Machine-learning estimates for real and hypothetical materials:

With ML-r2SCAN+rVV10, we obtain for amorphous 57TiO2-43GeO2 (mol%) (remark: a learned potential made the glass) an energy of formation from the elements of -2.60 eV per atom.
With ML-DFT-r2SCAN, we obtain for Zr2GaZn5 (space group Pbam) a Drude plasma energy ħΩ_p of 4.71 eV.
With ML-HSE06+SOC, we obtain for Al0.5Ga0.5As/In0.125Al0.8125Ga0.0625As on GaAs(001) (remark: this method failed a lab check) a band offset VBM(Al0.5Ga0.5As) − VBM(In0.125Al0.8125Ga0.0625As) of 0.12 eV.
Calculations on the (121) surface of Y3Cu4As4 (space group Immm) with an ML model of the study of adsorption in HSE06 (starting from r2SCAN's structures) yield a hybrid-DFT (HSE06) adsorption energy for *O of -0.77 eV.
Calculations on AgPdSb (space group F-43m) with ML-PBEsol+SOC yield an intrinsic resistivity at 300 K of 13.6 μΩ-cm.
With ML-r2SCAN, quasi-harmonic to first order, we obtain for Zr2SnN (space group Pmmn) an αV/3 at 300 K (r2SCAN) of 8.5 ppm/°C.
Calculations on the (100) surface of YCo3In4O12 (space group Im-3) (from the bulk band edges) with ML-DFT-HSE06 yield an ionization energy of 7.00 eV.
With ML-DFT-r2SCAN, we obtain for NdTiB (space group I-4m2) a formation energy of -0.27 eV per atom.
Calculations on ZnInPd (space group Pnnm) with ML-DFT-HSE06 yield a predicted electronic band gap of 0.00 eV.
With ML-DFT-PBEsol, we obtain for a (11-22)-oriented NaRh6B4 surface (space group P6/mmm) a workfunction of 4.47 eV.
With ML-DFT-r2SCAN, we obtain for the crystalline Nb3HfN4–amorphous ZrO2 interface, interfacial oxygen 4.5 nm⁻² (remark: a learned potential made the glass; this method failed a lab check) an effective metal work function of 4.56 eV.
With ML-r2SCAN with HSE06 band edges, we obtain for a film of Ta2AlC on O-terminated diamond(110) (remark: this method failed a lab check) a Schottky barrier to the conduction band of 3.47 eV.
Calculations on Y3Pu2C2N3 (space group C222) with ML-DFT-r2SCAN yield a formation energy of -1.23 eV per atom.
Calculations on a film of YPt2 on 3C-SiC(001) with ML-DFT-r2SCAN yield an interfacial energy γ of 1.11 J/m².
Calculations on a (112)-oriented BaCu6P2 surface (space group P4/mmm) with an ML model of the study of adsorption in HSE06+D4 (starting from r2SCAN's structures) yield a ΔE_ads of H (HSE06-D4) of -0.37 eV.
With ML-DFT-r2SCAN, we obtain for Na8HfSb4 (space group Fd-3m) (temperature: 300) a directionally averaged lattice thermal conductivity κl at 300 K for a monoisotopic composition (Peierls–Boltzmann equation, r2SCAN) of 0.92 W/mK.